crystal & space group & case & theory & remark & result \\
\hline
PdP & P63/mmc & (Pd_P + P_Pd) defect complex, charge: 0 & ML-r²SCAN & - & energy cost of swapping two nearby atoms 2.09 eV \\
Sn2BeMgP4 & I-4 & (100) slab & ML-r²SCAN & - & ionization energy 5.23 eV \\
Ga2ZnSiAs4 & I-42m & Al atom occupying an As lattice site & ML-HSE06 & further charges may be stable & acceptor level (0/−1) above E_v 0.52 eV \\
PbF2(110) with a RuAl(110) overlayer & - & - & ML-r²SCAN+rVV10 with HSE06 band edges & - & n-type Schottky barrier height 2.30 eV \\
Sc2Ge2O7 & C2/m & Zr on Sc's site & an ML model of the study of a defect (r²SCAN, against HSE06's band edges, with one trapped carrier's self-interaction removed) & further charges may be stable & ΔH_f of the defect at E_F = E_VBM + E_g/2 in its most favorable growth limit -0.21 eV \\
CdMgSe2 & I-42d & Cd self-interstitial & an ML model of the study of a defect (r²SCAN+rVV10, against HSE06's band edges) & further charges may be stable & ΔH_f of the defect at E_F = E_VBM + E_g/2 in its most favorable growth limit 1.13 eV \\
V2Mn2GdO7 & Cm & (010) slab & ML-r²SCAN & - & ionization energy 3.80 eV \\
Ba0.5Ca0.5Sn0.5Ti0.5O3/BiSc0.75Ga0.25O3 interface, pseudomorphic on SrTiO3(001) & - & - & an ML model of a dielectric-dependent hybrid+SOC & this method failed a lab check & conduction-band edge of BiGa0.25Sc0.75O3 above that of Ba0.5Ca0.5Sn0.5Ti0.5O3 -0.24 eV \\
KLi2(BH4)3 & C2 & - & ML-HSE06 & - & optical dielectric constant 2.33 \\
CeTlTe2 & R-3m & - & ML-r²SCAN+rVV10 & - & average electron effective mass 15.2 m0 \\
amorphous silicon aluminum germanium oxide (Al/(Si+Al+Ge) = 0.31, Ge/(Si+Al+Ge) = 0.24) & - & - & ML-r²SCAN with HSE06's shift & a learned potential made the glass; this method failed a lab check & predicted E_Tauc 5.35 eV \\
Fe2YO4 & R-3m & (11-20) slab & ML-r²SCAN & - & energy of fluorine adsorption with the regularized-restored SCAN (r²SCAN) functional -1.72 eV \\